Machine-learning estimates, not calculations

When BeS(100) with a LaS(100) overlayer is calculated with surrogate r2SCAN+rVV10 (remark: this method failed a lab check: work of separation), the ideal work of separation is 1.29 J/m². When NiGe(001) with a Ta5Si3(101) overlayer is calculated with surrogate r2SCAN+rVV10, the ideal work of separation is 3.63 J/m². We ran surrogate r2SCAN+rVV10 on Ag5SbS4(010) with a NaF(100) overlayer and found that its ideal work of separation is 0.21 J/m². We ran surrogate r2SCAN+rVV10 on MgAu(111) with a PdTe2(0001) overlayer and found that its ideal work of separation is 1.26 J/m². When WN(10-10) with a TaN(11-20) (P-62m) overlayer is calculated with surrogate r2SCAN+rVV10, the ideal work of separation is 2.17 J/m². We ran surrogate r2SCAN+rVV10 on TbAs(100) with a FeNi3(110) overlayer and found that its ideal work of separation is 2.64 J/m². We ran surrogate r2SCAN+rVV10 on Pnma FeB(210) on Pm-3m SrTl(100) and found that its ideal work of separation is 2.2 J/m². When NdCd(100) with a Pd4Se(110) overlayer is calculated with surrogate r2SCAN+rVV10, the ideal work of separation is 4.11 J/m². We ran surrogate r2SCAN+rVV10 on Ta2O5(110) with a Ca(110) overlayer (remark: this method failed a lab check: work of separation) and found that its ideal work of separation is 2.25 J/m². When RbDyO2(10-14) with a ZrPtGe(101) overlayer is calculated with surrogate r2SCAN+rVV10 (remark: this method failed a lab check: work of separation), the ideal work of separation is 1.35 J/m². When PdAs2(100) with a Ti(10-10) overlayer is calculated with surrogate r2SCAN+rVV10, the ideal work of separation is 3.64 J/m². When Sr(111) on an IrO2(101) (rutile type) substrate is calculated with surrogate r2SCAN+rVV10 (remark: this method has passed no lab check, and failed one on pairs that react), the ideal work of separation is 3.16 J/m².